Machine-learning estimates, not calculations

zinc-blende ZnS, Fe_Zn-O_i pair by ML-predicted HSE06 (remark: shallow levels aren't counted) -> energy of the 0/-2 transition above the valence band top 1.95 eV
diamond cubic Si (space group Fd-3m), complex of S at a Si site and a Mn interstitial by estimated HSE06 (remark: shallow levels aren't counted) -> ε(+1/0) referenced to the valence band edge 1.03 eV
α-Al2O3, interstitial Be next to interstitial Co by ML-HSE06 (remark: shallow levels aren't counted) -> ε(0/-1) above the valence band maximum 7.2 eV
wurtzite GaN (space group P63mc), nearest-neighbor pair of Se in place of one N atom and a Ba_Ga substitution by surrogate HSE06 (remark: shallow levels aren't counted) -> transition level above valence band (+2/+1) 0.34 eV
zinc-blende GaAs, one Sr atom in place of a host Ga atom adjacent to substitutional Sc on the Ga site by ML-estimated HSE06 (remark: shallow levels aren't counted) -> transition level above valence band (+1/0) 0.05 eV
β-Ga2O3, Cl on O's site next to Mo on Ga's site by ML-HSE06 (remark: shallow levels aren't counted) -> transition level above valence band (+3/+2) 1.59 eV
wurtzite BeO, 1NN complex of one As atom in place of a host Be atom with Na at a site normally held by Be by ML-HSE06 (remark: shallow levels aren't counted) -> ε(+2/+1) − E_V 3 eV
hexagonal La2O3, empty O lattice site immediately neighbouring C substituting for La by ML-estimated HSE06 (remark: shallow levels aren't counted) -> -5/-6 thermodynamic level (from VBM) 5.14 eV
diamond-cubic Ge, first-neighbour pair formed by an interstitial Li atom and As substituting for Ge by ML-estimated HSE06 (remark: shallow levels aren't counted) -> position of the +2/0 level above the VBM 0.56 eV
monoclinic indium gallium zinc oxide (space group P2/m, No. 10), fluorine-for-oxygen substitution adjacent to the vanadium interstitial, an ordered alloy by ML-estimated HSE06 (remark: shallow levels aren't counted) -> E(+2/+1) - E_VBM 2.47 eV
HfZrO4 (space group Pc), complex of a Si_Zr substitution and Zn at a Zr site, an ordered alloy by ML-estimated HSE06 (remark: shallow levels aren't counted) -> transition level above valence band (+2/+1) 0.4 eV
polar orthorhombic HfO2 (space group Pca21), Be_Hf substitution next to molybdenum substituting for hafnium by ML-estimated HSE06 (remark: shallow levels aren't counted) -> transition level for -4/-5 relative to the VBM 5.52 eV